Surrogate-model predictions

film of ZrSiS(001) on LaGaO3(100); surrogate r2SCAN+rVV10 (remark: this method failed a lab check: work of separation); work of separation (WoS): 0.6 J/m2
Pa-3 ZnSe2(100) on Cmce Ba2PdF6(100); surrogate r2SCAN+rVV10; work of separation (WoS): 0.82 J/m2
P63/m Nb3S4(10-10) on P-3m1 HfTe2(0001); surrogate r2SCAN+rVV10; work of separation (WoS): 0.94 J/m2
film of Al(100) on CuAl(10-1); surrogate r2SCAN+rVV10; work of separation (WoS): 2.15 J/m2
film of LaH2(111) on HoRh(100); surrogate r2SCAN+rVV10; work of separation (WoS): 2.67 J/m2
film of PtIn2(111) on Ag3Sn(100); surrogate r2SCAN+rVV10; work of separation (WoS): 1.43 J/m2
film of Cu3Au(111) on SiC2N4(111); surrogate r2SCAN+rVV10 (remark: this method failed a lab check: work of separation); work of separation (WoS): 1.18 J/m2
film of NdGa2(0001) on ZrIr3(111); surrogate r2SCAN+rVV10; work of separation (WoS): 3.75 J/m2